{"compound": "KTa0.75Sb0.25O3–SrZrO3 heterointerface grown on Ba0.5Pb0.5Zr0.5Ti0.5O3(001)", "method": "an ML model of a dielectric-dependent hybrid + spin-orbit coupling", "remark": "this method failed a lab check", "conduction band offset ΔEc (positive if lower in the first layer) [eV]": 1.83}
{"compound": "AgTaO3/K0.5Ag0.5NbO3 on AgNbO3(001)", "method": "an ML model of a dielectric-dependent hybrid + spin-orbit coupling", "remark": "this method failed a lab check", "conduction band offset ΔEc (positive if lower in the first layer) [eV]": -0.79}
{"compound": "K0.5Ag0.5SbO3–SrZrO3 heterointerface grown on SrTiO3(001)", "method": "an ML model of a dielectric-dependent hybrid + spin-orbit coupling", "remark": "this method failed a lab check", "conduction band offset ΔEc (positive if lower in the first layer) [eV]": 3.94}
{"compound": "β-Al0.75In0.5Ga0.75O3/β-Al1.5Ga0.5O3 on β-Al1.5In0.25Ga0.25O3(001)", "method": "an ML model of a dielectric-dependent hybrid + spin-orbit coupling", "remark": "this method failed a lab check", "conduction band offset ΔEc (positive if lower in the first layer) [eV]": 1.36}
{"compound": "YInO3/BaTiO3 on BiScO3(001)", "method": "an ML model of a dielectric-dependent hybrid + spin-orbit coupling", "remark": "this method failed a lab check", "conduction band offset ΔEc (positive if lower in the first layer) [eV]": -1.50}
{"compound": "KTa0.5Sb0.5O3/NaSbO3 on PrScO3(001)", "method": "an ML model of a dielectric-dependent hybrid + spin-orbit coupling", "remark": "this method failed a lab check", "conduction band offset ΔEc (positive if lower in the first layer) [eV]": -2.11}
{"compound": "BaTiO3–SrZr0.75Sn0.25O3 heterointerface grown on PrScO3(001)", "method": "an ML model of a dielectric-dependent hybrid + spin-orbit coupling", "remark": "this method failed a lab check", "conduction band offset ΔEc (positive if lower in the first layer) [eV]": 2.29}
{"compound": "KNbO3–Sr0.5Ca0.5Sn0.25Ti0.75O3 heterointerface grown on NaTaO3(001)", "method": "an ML model of a dielectric-dependent hybrid + spin-orbit coupling", "remark": "this method failed a lab check", "conduction band offset ΔEc (positive if lower in the first layer) [eV]": 1.00}
{"compound": "BaSnO3–LaScO3 heterointerface grown on SrTiO3(001)", "method": "an ML model of a dielectric-dependent hybrid + spin-orbit coupling", "remark": "this method failed a lab check", "conduction band offset ΔEc (positive if lower in the first layer) [eV]": 3.23}
{"compound": "K0.5Na0.5Nb0.75Sb0.25O3–K0.5Ag0.5Nb0.75Sb0.25O3 heterointerface grown on AgNbO3(001)", "method": "an ML model of a dielectric-dependent hybrid + spin-orbit coupling", "remark": "this method failed a lab check", "conduction band offset ΔEc (positive if lower in the first layer) [eV]": -0.12}
{"compound": "AgTaO3–Sr0.5Ca0.5Zr0.75Ti0.25O3 heterointerface grown on La0.5Bi0.5ScO3(001)", "method": "an ML model of a dielectric-dependent hybrid + spin-orbit coupling", "remark": "this method failed a lab check", "conduction band offset ΔEc (positive if lower in the first layer) [eV]": 0.70}
{"compound": "β-Ga2O3–β-Al1.25Ga0.75O3 heterointerface grown on β-Al1.25Ga0.75O3(−201)", "method": "an ML model of a dielectric-dependent hybrid + spin-orbit coupling", "remark": "this method failed a lab check", "conduction band offset ΔEc (positive if lower in the first layer) [eV]": 1.13}
{"compound": "SrHf0.5Sn0.5O3/KNb0.5Sb0.5O3 on KTaO3(001)", "method": "an ML model of a dielectric-dependent hybrid + spin-orbit coupling", "remark": "this method failed a lab check", "conduction band offset ΔEc (positive if lower in the first layer) [eV]": -2.21}
{"compound": "YScO3/SrSnO3 on LaScO3(001)", "method": "an ML model of a dielectric-dependent hybrid + spin-orbit coupling", "remark": "this method failed a lab check", "conduction band offset ΔEc (positive if lower in the first layer) [eV]": -2.86}
{"compound": "BaTiO3–YGaO3 heterointerface grown on KNbO3(001)", "method": "an ML model of a dielectric-dependent hybrid + spin-orbit coupling", "remark": "this method failed a lab check", "conduction band offset ΔEc (positive if lower in the first layer) [eV]": 2.05}
{"compound": "PbHf0.75Ge0.25O3/PbTiO3 on PbTiO3(001)", "method": "an ML model of a dielectric-dependent hybrid + spin-orbit coupling", "remark": "this method failed a lab check", "conduction band offset ΔEc (positive if lower in the first layer) [eV]": -0.51}
{"compound": "SrSn0.25Ti0.75O3–SrSn0.5Ti0.5O3 heterointerface grown on LaAl0.5In0.5O3(001)", "method": "an ML model of a dielectric-dependent hybrid + spin-orbit coupling", "remark": "this method failed a lab check", "conduction band offset ΔEc (positive if lower in the first layer) [eV]": 1.12}
{"compound": "β-Al0.25Ga1.75O3/β-Al1.25In0.25Ga0.5O3 on β-Al0.25Ga1.75O3(010)", "method": "an ML model of a dielectric-dependent hybrid + spin-orbit coupling", "remark": "this method failed a lab check", "conduction band offset ΔEc (positive if lower in the first layer) [eV]": 0.49}
{"compound": "PbZr0.5Hf0.5O3–KTaO3 heterointerface grown on BaHf0.75Ti0.25O3(001)", "method": "an ML model of a dielectric-dependent hybrid + spin-orbit coupling", "remark": "this method failed a lab check", "conduction band offset ΔEc (positive if lower in the first layer) [eV]": -0.53}
{"compound": "CaZrO3–KNbO3 heterointerface grown on SrTiO3(001)", "method": "an ML model of a dielectric-dependent hybrid + spin-orbit coupling", "remark": "this method failed a lab check", "conduction band offset ΔEc (positive if lower in the first layer) [eV]": -2.98}
{"compound": "Ca0.5Pb0.5HfO3/KNbO3 on Ba0.5Pb0.5TiO3(001)", "method": "an ML model of a dielectric-dependent hybrid + spin-orbit coupling", "remark": "this method failed a lab check", "conduction band offset ΔEc (positive if lower in the first layer) [eV]": -2.47}
{"compound": "β-Al0.75In0.5Ga0.75O3–β-Al2O3 heterointerface grown on β-Ga2O3(010)", "method": "an ML model of a dielectric-dependent hybrid + spin-orbit coupling", "remark": "this method failed a lab check", "conduction band offset ΔEc (positive if lower in the first layer) [eV]": 2.09}
{"compound": "PbZrO3/LaSc0.75In0.25O3 on LaInO3(001)", "method": "an ML model of a dielectric-dependent hybrid + spin-orbit coupling", "remark": "this method failed a lab check", "conduction band offset ΔEc (positive if lower in the first layer) [eV]": 2.07}
{"compound": "SrHf0.25Ti0.75O3–NaSbO3 heterointerface grown on LaAlO3(001)", "method": "an ML model of a dielectric-dependent hybrid + spin-orbit coupling", "remark": "this method failed a lab check", "conduction band offset ΔEc (positive if lower in the first layer) [eV]": -0.86}